According to ML-r2SCAN+rVV10, Ca₄AsTe₃ (space group #166) has an atomization energy per atom of 4.05 eV per atom.
At the ML-r2SCAN+rVV10 level, C₉H₁₁NO₄S (space group #4) shows an atomization energy per atom of 4.75 eV per atom.
At the ML-r²SCAN level, LaMg₂GaSn (space group #107) shows an atomization energy per atom of 3.21 eV per atom.
At the ML-r2SCAN+rVV10 level, RhSiC₂ (space group #1) shows an atomization energy per atom of 6.50 eV per atom.
According to ML-r²SCAN, BaN₆Te₆ (space group #71) has an atomization energy per atom of 3.35 eV per atom.
According to ML-r²SCAN, La₂Ce₃PuN₆ (space group #12) has an atomization energy per atom of 5.94 eV per atom.
At the ML-r2SCAN+rVV10 level, MgSnSe₂ (space group #31) shows an atomization energy per atom of 3.59 eV per atom.
At the ML-r²SCAN level, Nb3Rh3Pd2 (space group Pmmm) shows an atomization energy per atom of 5.86 eV per atom.